- Zr-Ru-Bi compound ZrRuBi [Pnma, orthorhombic], (001) slab: an ML model of the study of adsorption in HSE06+D4 (starting from r2SCAN's structures) CO adsorption energy (HSE06+D4) -2.2 eV
- Al3 Pd2 Si1(110) surface [P4/mmm, tetragonal]: an ML model of the study of adsorption in HSE06 (starting from r2SCAN's structures) E_ads(Cl) from HSE06 -1.2 eV
- manganese palladium germanide (Mn4Pd11Ge5) [R-3m, rhombohedral], (11-20) slab: ML-r2SCAN NH3 adsorption energy using the regularized-restored SCAN (r²SCAN) functional -1.0 eV
- Mg-Ba-Ag compound Mg6BaAg5 [Cmmm, orthorhombic], (010) slab: ML-RPBE energy of adsorption of H2O (GGA-RPBE) -0.5 eV
- iridium gallium silicide (Ir6GaSi5) [Immm, orthorhombic], (001) slab: ML-RPBE energy of hydrogen adsorption with the revised Perdew–Burke–Ernzerhof (RPBE) functional -0.3 eV
- Mn3N [P6322], (10-11) surface: ML-r2SCAN S adsorption energy (r2SCAN) -2.6 eV
- sodium cobalt vanadium selenide (NaCoVSe3) [P2_1/m, monoclinic], (001) slab: an ML model of the study of adsorption in HSE06+D4 (starting from r2SCAN's structures) HSE06-D4 Ead of H 0.4 eV
- iron palladium antimonide (Fe2PdSb6) [Pnnm, orthorhombic], (130) slab: ML-r2SCAN N adsorption energy (r2SCAN) 0.9 eV
- molybdenum manganese silicide (Mo2MnSi) [Fm-3m, cubic], (110) slab: ML-r2SCAN HCOO adsorption energy using the regularized-restored SCAN (r²SCAN) functional -2.5 eV
- Ca2Ni7 [R-3m], (0001) surface: an ML model of the study of adsorption in HSE06+D4 (starting from r2SCAN's structures) HSE06-D4 Ead of Cl -2.5 eV
- Cl1 Nb3 O3(10-11) surface [R-3, rhombohedral]: ML-r2SCAN O adsorption energy (r2SCAN) -1.1 eV
- lanthanum cobalt germanide (LaCo2Ge) [P6_3/mmc, hexagonal], (11-22) slab: an ML model of the study of adsorption in HSE06 (starting from r2SCAN's structures) E_ads(S) from HSE06 -2.9 eV
- Li-Cu-Sn compound LiCu2Sn [P6_3/mmc, hexagonal], (11-20) slab: an ML model of the study of adsorption in HSE06+D4 (starting from r2SCAN's structures) HSE06-D4 Ead of S -1.7 eV
- As6 Be1 Mg2 Si3(021) surface [C2, monoclinic]: an ML model of the study of adsorption in HSE06+D4 (starting from r2SCAN's structures) HSE06-D4 Ead of S -0.9 eV
- Ni2MnAg [Fm-3m], (110) surface: ML-RPBE energy of carbon adsorption with the revised Perdew–Burke–Ernzerhof (RPBE) functional 1.7 eV
- Sc-Ti-Ga-Rh compound ScTi6Ga3Rh [P31m, trigonal], (11-22) slab: an ML model of the study of adsorption in HSE06+D4 (starting from r2SCAN's structures) OH adsorption energy (HSE06+D4) -2.8 eV
- Ca3(BO3)2 (calcium orthoborate) [Pnnm, orthorhombic], (101) slab: ML-RPBE energy of nitrogen adsorption with the revised Perdew–Burke–Ernzerhof (RPBE) functional 2.5 eV
- CaTiO3 (calcium titanate) [Pnma, orthorhombic], (100) slab: an ML model of the study of adsorption in HSE06+D4 (starting from r2SCAN's structures) OH adsorption energy (HSE06+D4) 1.3 eV
- Y-Fe compound YFe [Cmcm, orthorhombic], (111) slab: ML-RPBE energy of hydrogen adsorption with the revised Perdew–Burke–Ernzerhof (RPBE) functional -0.7 eV
- Bi2 Cd1 Ir1 Li1 O9(100) surface [Aea2, orthorhombic]: ML-BEEF-vdW, on RPBE's structures E_ads(O) from BEEF-vdW 2.9 eV
- La-Mg-Sn compound LaMg2Sn4 [C2/c, monoclinic], (010) slab: ML-BEEF-vdW, on RPBE's structures E_ads(S) from BEEF-vdW -1.5 eV
- Ca-Pt-Au compound Ca3Pt2Au [P4/mmm, tetragonal], (001) slab: an ML model of the study of adsorption in HSE06 (starting from r2SCAN's structures) E_ads(C) from HSE06 3.4 eV
- Ti2S3 (titanium(III) sulfide) [C2/m, monoclinic], (10-1) slab: ML-RPBE energy of nitrogen adsorption with the revised Perdew–Burke–Ernzerhof (RPBE) functional 0.8 eV
- SrAuSi [P213], (210) surface: ML-r2SCAN N adsorption energy (r2SCAN) -0.7 eV